ML-HSE06 hybrid DFT gives a (112̄0)-oriented trigonal O₁₄Sr₅Y₆ surface (P3m1, no. 156) (from the bulk band edges) a VBM depth below vacuum of 4.75 eV.
ML-HSE06 with spin–orbit coupling gives InAs/In0.625Ga0.375As on AlAs0.375Sb0.625(001) (remark: this method failed a lab check) a conduction-band offset (In₀.₆₂₅Ga₀.₃₇₅As minus InAs) of 0.07 eV.
ML-r2SCAN meta-GGA gives a (110)-oriented orthorhombic Rh₅Sb₃ surface (Pbcm, no. 57) an E_vac − EF of 4.67 eV.
ML-r2SCAN+rVV10 gives glassy In₂O₃–SiO₂–SnO₂ (50.4 mol% In₂O₃, 25.6 mol% SiO₂, 24.1 mol% SnO₂) (remark: a learned potential made the glass) an energy of formation of -1.99 eV/atom.
ML-r2SCAN+U gives hexagonal O₂₂S₈Sn₅ (P6₃/m, no. 176) a hole effective mass mp* of 5.1 mₑ.
ML-r2SCAN meta-GGA predicts that Ti3NbGe2C2 (P3m1) has a modulus of rigidity (G) of 106 GPa.
ML-r2SCAN+rVV10 with HSE06 band edges gives a film of Pm3̄m BaNbO₃(110) on I4̄3d Sc₄C₃(110), fit 2 (remark: this method failed a lab check) an n-type barrier height of 0.76 eV.
ML-HSE06 with spin–orbit coupling gives ZnTe/InAs0.75Sb0.25 on GaSb(110) (remark: this method failed a lab check) a conduction-band offset (InAs₀.₇₅Sb₀.₂₅ minus ZnTe) of -1.45 eV.
ML-r2SCAN, quasi-harmonic to first order gives orthorhombic Ce₄Pt₃Rh₃Zn₅ (Pnma, no. 62) a r2SCAN-calculated average linear thermal expansivity at T = 300 K of 12.3 ×10⁻⁶ K⁻¹.
ML-r2SCAN meta-GGA gives orthorhombic P₂PdZn (Pca2₁, no. 29) an enthalpy of formation of -0.30 eV/atom.
ML-r2SCAN meta-GGA gives a (103)-oriented tetragonal BaCdO₂ surface (P4/mmm, no. 123) an E_surf of 0.56 J m⁻².
an ML model of the study of a defect (r2SCAN, against HSE06's band edges, with one trapped carrier's self-interaction removed) gives Lu incorporated on the Si sublattice in zinc silicate phase IV (remark: further charges may be stable) a mid-gap defect formation energy in the most favourable chemical-potential limit of 3.09 eV.